# Neural-network predictions for known or invented materials (not calculations)

Calculations on the a-SiO<sub>2</sub>/a-HfO<sub>2</sub> heterostructure with a ternary oxide interlayer of 50 cation% Ce and 50 cation% Ho with ML-r²SCAN (remark: a learned potential made the glass; this method failed a lab check; the HfO2 is largely crystalline) yield a threshold voltage shift ΔV<sub>th</sub> of -0.425 V.

Calculations on the a-SiO<sub>2</sub>/a-HfO<sub>2</sub> heterostructure with a ternary oxide interlayer of 75 cation% Sc and 25 cation% Nb with ML-r²SCAN (remark: a learned potential made the glass; this method failed a lab check; the HfO2 is largely crystalline) yield a threshold voltage shift ΔV<sub>th</sub> of -0.095 V.

Calculations on the a-SiO<sub>2</sub>/a-HfO<sub>2</sub> heterostructure with a ternary oxide interlayer of 75 cation% Ti and 25 cation% Tb with ML-r²SCAN (remark: a learned potential made the glass; this method failed a lab check; the HfO2 is largely crystalline) yield a threshold voltage shift ΔV<sub>th</sub> of -0.130 V.

With ML-r²SCAN, we obtain for the a-SiO<sub>2</sub>/a-HfO<sub>2</sub> heterostructure with a ternary oxide interlayer of 75 cation% Li and 25 cation% In (remark: a learned potential made the glass; this method failed a lab check; the HfO2 is largely crystalline) a threshold voltage shift ΔV<sub>th</sub> of -0.760 V.

Calculations on the a-SiO<sub>2</sub>/a-HfO<sub>2</sub> heterostructure with a ternary oxide interlayer of 75 cation% Tc and 25 cation% Rb with ML-r²SCAN (remark: a learned potential made the glass; this method failed a lab check; the HfO2 is largely crystalline) yield a threshold voltage shift ΔV<sub>th</sub> of -0.853 V.

With ML-r²SCAN, we obtain for the a-SiO<sub>2</sub>/a-HfO<sub>2</sub> heterostructure with a ternary oxide interlayer of 75 cation% In and 25 cation% Dy (remark: a learned potential made the glass; this method failed a lab check; the HfO2 is largely crystalline) a threshold voltage shift ΔV<sub>th</sub> of -0.197 V.

Calculations on the a-SiO<sub>2</sub>/a-HfO<sub>2</sub> heterostructure with a ternary oxide interlayer of 75 cation% Cs and 25 cation% Nb with ML-r²SCAN (remark: a learned potential made the glass; this method failed a lab check; the HfO2 is largely crystalline) yield a threshold voltage shift ΔV<sub>th</sub> of -1.732 V.

Calculations on the a-SiO<sub>2</sub>/a-HfO<sub>2</sub> heterostructure with a ternary oxide interlayer of 75 cation% Ga and 25 cation% P with ML-r²SCAN (remark: a learned potential made the glass; this method failed a lab check; the HfO2 is largely crystalline) yield a threshold voltage shift ΔV<sub>th</sub> of -0.002 V.

With ML-r²SCAN, we obtain for the a-SiO<sub>2</sub>/a-HfO<sub>2</sub> heterostructure with a ternary oxide interlayer of 75 cation% Ac and 25 cation% B (remark: a learned potential made the glass; this method failed a lab check; the HfO2 is largely crystalline) a threshold voltage shift ΔV<sub>th</sub> of -0.541 V.

With ML-r²SCAN, we obtain for the a-SiO<sub>2</sub>/a-HfO<sub>2</sub> heterostructure with a ternary oxide interlayer of 75 cation% C and 25 cation% Ta (remark: a learned potential made the glass; this method failed a lab check; the HfO2 is largely crystalline) a threshold voltage shift ΔV<sub>th</sub> of -0.512 V.

Calculations on the a-SiO<sub>2</sub>/a-HfO<sub>2</sub> heterostructure with a ternary oxide interlayer of 75 cation% Sn and 25 cation% B with ML-r²SCAN (remark: a learned potential made the glass; this method failed a lab check; the HfO2 is largely crystalline) yield a threshold voltage shift ΔV<sub>th</sub> of -0.041 V.

Calculations on the a-SiO<sub>2</sub>/a-HfO<sub>2</sub> heterostructure with a ternary oxide interlayer of 75 cation% Cs and 25 cation% Sr with ML-r²SCAN (remark: a learned potential made the glass; this method failed a lab check; the HfO2 is largely crystalline) yield a threshold voltage shift ΔV<sub>th</sub> of -2.056 V.

Calculations on an amorphous SiO<sub>2</sub>–HfO<sub>2</sub> dielectric stack whose Ta–Ca–O interlayer contains 10.9×10¹⁴ cations per square centimetre (50% Ta and 50% Ca) with ML-r²SCAN (remark: a learned potential made the glass; this method failed a lab check; the HfO2 is largely crystalline) yield a threshold voltage shift ΔV<sub>th</sub> of -0.488 V.

With ML-r²SCAN, we obtain for the a-SiO<sub>2</sub>/a-HfO<sub>2</sub> heterostructure with a ternary oxide interlayer of 75 cation% Nb and 25 cation% Sc (remark: a learned potential made the glass; this method failed a lab check; the HfO2 is largely crystalline) a threshold voltage shift ΔV<sub>th</sub> of -0.144 V.

Calculations on amorphous SiO2/HfO2 with an oxide layer of 50% Rb and 50% Ta with ML-r²SCAN (remark: a learned potential made the glass; this method failed a lab check; the HfO2 is largely crystalline) yield a threshold voltage shift ΔV<sub>th</sub> of -1.183 V.

Calculations on amorphous SiO2/HfO2 with an oxide layer of Pa with ML-r²SCAN (remark: a learned potential made the glass; this method failed a lab check; the HfO2 is largely crystalline) yield a threshold voltage shift ΔV<sub>th</sub> of -0.213 V.

With ML-r²SCAN, we obtain for amorphous SiO2/HfO2 with an oxide layer of 75% Ga and 25% Gd (remark: a learned potential made the glass; this method failed a lab check; the HfO2 is largely crystalline) a threshold voltage shift ΔV<sub>th</sub> of -0.056 V.

With ML-r²SCAN, we obtain for amorphous SiO2/HfO2 with an oxide layer of 75% Yb and 25% Rb (remark: a learned potential made the glass; this method failed a lab check; the HfO2 is largely crystalline) a threshold voltage shift ΔV<sub>th</sub> of -0.760 V.

With ML-r²SCAN, we obtain for the a-SiO<sub>2</sub>/a-HfO<sub>2</sub> heterostructure with a ternary oxide interlayer of 50 cation% Sn and 50 cation% Pm (remark: a learned potential made the glass; this method failed a lab check; the HfO2 is largely crystalline) a threshold voltage shift ΔV<sub>th</sub> of -0.292 V.

With ML-r²SCAN, we obtain for the a-SiO<sub>2</sub>/a-HfO<sub>2</sub> heterostructure with a ternary oxide interlayer of 50 cation% Dy and 50 cation% Lu (remark: a learned potential made the glass; this method failed a lab check; the HfO2 is largely crystalline) a threshold voltage shift ΔV<sub>th</sub> of -0.309 V.

Calculations on the a-SiO<sub>2</sub>/a-HfO<sub>2</sub> heterostructure with a ternary oxide interlayer of 75 cation% Ac and 25 cation% Zr with ML-r²SCAN (remark: a learned potential made the glass; this method failed a lab check; the HfO2 is largely crystalline) yield a threshold voltage shift ΔV<sub>th</sub> of -0.507 V.

With ML-r²SCAN, we obtain for amorphous SiO2/HfO2 with an oxide layer of 75% C and 25% La (remark: a learned potential made the glass; this method failed a lab check; the HfO2 is largely crystalline) a threshold voltage shift ΔV<sub>th</sub> of -0.660 V.

Calculations on the a-SiO<sub>2</sub>/a-HfO<sub>2</sub> heterostructure with a ternary oxide interlayer of 75 cation% Cs and 25 cation% B with ML-r²SCAN (remark: a learned potential made the glass; this method failed a lab check; the HfO2 is largely crystalline) yield a threshold voltage shift ΔV<sub>th</sub> of -1.953 V.

Calculations on amorphous SiO2/HfO2 with an oxide layer of 50% Nb and 50% Po with ML-r²SCAN (remark: a learned potential made the glass; this method failed a lab check; the HfO2 is largely crystalline) yield a threshold voltage shift ΔV<sub>th</sub> of -0.784 V.